# Approximate values from a learned model for possibly hypothetical materials (not simulated directly)

(101) IrRh5 surface (space group I4/mcm) | an ML model of the study of adsorption in HSE06+D4 (starting from r2SCAN's structures) | energy of adsorption of chlorine from D4-corrected HSE06 -1.54 eV
(0001) CSe3Ta3 surface (space group R-3) | ML-RPBE | H adsorption energy (RPBE) 0.01 eV
(112) Ni3Rh8 surface (space group C2/m) | ML-RPBE | S adsorption energy (RPBE) -1.87 eV
(0001) Cr8HfTa3 surface (space group P3m1) | ML-r²SCAN | meta-GGA (r2SCAN) adsorption energy for *O -2.86 eV
Mo3Al (space group Pm-3n), (100) surface | ML-BEEF-vdW, on RPBE's structures | E_ads(H) from BEEF-vdW -0.79 eV
(0001) KSe surface (space group P-3m1) | ML-r²SCAN | meta-GGA (r2SCAN) adsorption energy for *O 1.70 eV
(10-11) AlBeGe2Tm surface (space group P3m1) | ML-RPBE | E_ads of CO (RPBE) -0.66 eV
In3SbTe6 (space group P21/m), (001) surface | an ML model of the study of adsorption in HSE06 (starting from r2SCAN's structures) | hydrogen adsorption energy calculated with the HSE06 hybrid functional 0.57 eV
Ca3Tm3Ti4S7 (space group P21), (100) surface | ML-RPBE | N adsorption energy (RPBE) -1.65 eV
(111) Bi2O5Zr surface (space group P2) | an ML model of the study of adsorption in HSE06 (starting from r2SCAN's structures) | oxygen adsorption energy calculated with the HSE06 hybrid functional 2.66 eV
Li2Mn6Si3Hg (space group P-42m), (201) surface | ML-RPBE | S adsorption energy (RPBE) -1.97 eV
Ac2CaHfTe6 (space group P21/c), (010) surface | an ML model of the study of adsorption in HSE06 (starting from r2SCAN+rVV10's structures) | HSE06 adsorption energy of CO -0.55 eV
(02-21) Al4Fe4NiPtY surface (space group R3) | ML-RPBE | E_ads of CO (RPBE) -1.73 eV
AuMg2InW4O16 (space group P2/c), (010) surface | ML-RPBE | H adsorption energy (RPBE) 0.30 eV
(100) CaPb3Se4 surface (space group Cmmm) | ML-RPBE | C adsorption energy (RPBE) 4.80 eV
(010) Fe2RbS3 surface (space group Cmcm) | an ML model of the study of adsorption in HSE06+D4 (starting from r2SCAN's structures) | energy of adsorption of sulfur from D4-corrected HSE06 0.77 eV